Calculated results with some random noise added

We ran approximate HSE06 on N substituting for O next to Y replacing a Hf atom in HfO2 in Pca21 and found that its binding energy of the +2 complex is 0.41 eV.
We ran approximate HSE06 on interstitial S atoms, q = 0 in wurtzite AlN and found that its energy barrier for diffusion (excluding formation) (in all three dimensions) is 1.81 eV.
When the 1NN complex of substitutional Ti on the Al site with substitutional Ga on the Al site in alpha-Al2O3 in R-3c is calculated with approximate HSE06 (remark: some electrons of Ga_Al(-2) may be the host's own), the binding energy evaluated at the conduction band's bottom is -0.77 eV.
We ran approximate HSE06 on O on N's site next to O on N's site in β-Si3N4 (remark: some electrons of O_N–O_N(-3) may be the host's own; the host may rearrange around O_N(-1)) and found that its energy lowering upon pairing, O_N(-1) + O_N(-1) + e⁻ → O_N–O_N(-3) is 1.1 eV.
We ran approximate HSE06 on Pt at a site normally held by Si adjacent to a single Si interstitial in diamond cubic Si (remark: Pt_Si–Si_i(+1) has rearranged away from the named sites; Pt_Si–Si_i(0) has rearranged away from the named sites) and found that its location of ε(+1/0) above the valence band edge is 0.08 eV.
We ran approximate HSE06 on the Ge_Si-Ti_Si complex in 4H-SiC and found that its energy released by the reaction Ge_Si(0) + Ti_Si(-1) → Ge_Si–Ti_Si(-1) is -0.26 eV.
We ran approximate HSE06 on Mn on Ga's site next to a vacancy of N in wurtzite GaN and found that its energy lowering upon pairing, Mn_Ga(-1) + v_N(+1) → Mn_Ga–v_N(0) is 1.5 eV.
When a Nb_Sn substitution next to the Sn vacancy in rutile SnO2 in P42/mnm is calculated with approximate HSE06 (remark: Nb_Sn–v_Sn can rearrange into a lower defect), the position of the -2/-3 level above the VBM is 2.36 eV.
We ran approximate HSE06 on In on Ga's site next to In on Ga's site in beta-Ga2O3 in C2/m and found that its binding energy (positive if they attract) (Fermi level at the conduction band's bottom) is 0.25 eV.
We ran approximate HSE06 on a complex of hafnium in place of one indium atom and molybdenum at an indium site in cubic In2O3 and found that its binding energy (positive if they attract) (Hf_In(+1) + Mo_In(+1) → Hf_In–Mo_In(+2)) is -0.89 eV.
We ran approximate HSE06 on a complex of a vacant P site and interstitial H in zinc-blende GaP (remark: v_P–H_i can rearrange into a lower defect; v_P can rearrange into a lower defect) and found that its binding energy (Fermi level at the valence band's top) is 1.23 eV.
We ran approximate HSE06 on a nearest-neighbor pair of a H atom at an interstitial site and a missing Zr atom in Hf0.5Zr0.5O2 in hafnia's polar orthorhombic form, with Hf and Zr in alternate (001) planes (remark: v_Zr–H_i(-5) may not be converged; v_Zr can rearrange into a lower defect) and found that its binding energy with the Fermi level at the conduction band's bottom is -0.03 eV.
We ran approximate HSE06 on mobile interstitial Zn in charge state +2 in SiO2 (α-quartz) and found that its rate-limiting migration barrier (along [0 0 1]) is 0.06 eV.
When Si occupying one In site next to the H_i defect in zinc-blende InP is calculated with approximate HSE06, the pair binding energy at total charge 0 is 0.89 eV.
We ran approximate HSE06 on Hf at a site normally held by La and the V_O defect on neighbouring sites in hexagonal La2O3 and found that its binding energy (attraction positive) for Hf_La(-1) + v_O(-2) → Hf_La–v_O(-3) is 1.06 eV.
We ran approximate r2SCAN on mobile interstitial Be in charge state +2 in Cu2O in Pn-3m (cuprite) (remark: In r2SCAN a form with the displaced host atom further from the guest, or the host further rearranged, lies up to 0.1 eV below the lowest compact form; The lowest form's or the saddle's largest moves, in the smaller cell and then in HSE06, add up to over 0.8 Å, so HSE06's value is less sure) and found that its hopping barrier for long-range diffusion (in all three dimensions) is 0.36 eV.
We ran approximate HSE06 on Bi on Ge's site next to Ga on Ge's site in diamond-cubic Ge and found that its binding energy with pair and constituents neutral is 1.16 eV.
When the 1NN complex of Sc occupying one Zr site with an interstitial H atom in monoclinic ZrO2 is calculated with approximate HSE06, the binding energy (positive if they attract) (Sc_Zr(-1) + H_i(+1) → Sc_Zr–H_i(0)) is 0.55 eV.
When a nearest-neighbor pair of Te in place of one As atom and Si on the Ga site in zinc-blende GaAs is calculated with approximate HSE06, the binding energy (positive if they attract) (Fermi level at the conduction band's bottom) is 0.25 eV.
When Mg on Zn's site next to a vacancy of Zn in wurtzite ZnO is calculated with approximate HSE06, the transition level for +1/0 relative to the VBM is 0.49 eV.